All values below are estimates from a machine-learned model of what the named method would give, not calculations or measurements. Some random noise has been added.

Result for Au(111) on Ti-terminated PbTiO$_3$(100) (tetragonal perovskite structure) with 1.5e14 atoms/cm² of S where the two meet (remark: this method failed a lab check: a work of adhesion's change between two substrates), ML-r2SCAN+rVV10 level, relaxed work of separation (impurity left on the energetically preferred surface): 0.44 J/m2.
The ML-r²SCAN prediction for the energy of segregation (dopant at the optimal interface site minus dopant in the semiconductor) of the Sc_i defect at the interface of Pt$_2$Ge on Si(111) (remark: an idealized interface) is -2.83 eV.
The entry for the interface between Al$_3$Sc(111) and Ti-terminated TiB$_2$(0001) (aluminium diboride structure) containing a sheet density of 5.8e14 Zr atoms per cm² (remark: this method has passed no lab check, and failed one on pairs that react) records the ML-r2SCAN+rVV10 impurity-modified work of separation as 3.8 J/m2.
When the defect in diamond-cubic germanium made by adding interstitial Pd to the vacancy-centred Mg2V cluster is treated with ML-HSE06, the interstitial detachment energy (cost of moving the added interstitial far from the cluster, all species neutral) is 2.17 eV.
Using ML-HSE06, we find that the binding energy E_b for neutral defects (> 0 is attractive) for the Zn-S pair (Zn_Al–Sᵢ) in zinc-blende AlAs (#216) is about 0.5 eV.
System: Mg(0001) deposited over O at 9.4 atoms per nm² on MoB$_2$(10$\bar{1}$4) (rhombohedral MoB$_2$ structure) (remark: not checked against measurements); functional: ML-r²SCAN; interfacial work of separation (both surfaces relaxed, impurity retained by the one that binds it more strongly): 0.69 J/m2.
According to ML-HSE06, the binding energy Eb for neutral defects (positive means attraction) for a defect pair of a Zr interstitial defect and Ag at the Si position (Zr(i)–Ag(Si)) in zinc-blende Si0.5Ge0.5 (ordered alloy phase) equals 2.46 eV.
The ML-r²SCAN number for the energy of segregation (dopant at the optimal interface site minus dopant in the semiconductor) of the B_Si substitutional defect at an interface site in the TaGe$_2$/Si(100) stack (remark: an idealized interface) is -1.0 eV.
Going by ML-r2SCAN+rVV10, the work of separation (relaxed, with the impurity staying on whichever surface gives the lower energy) for the Ag(111)/Ru-terminated RuSi(111) (caesium chloride structure) stack with C at an areal density of 13.7 nm^-2 between the layers (remark: this method has passed no lab check, and failed one on pairs that react) should be 1.45 J/m2.
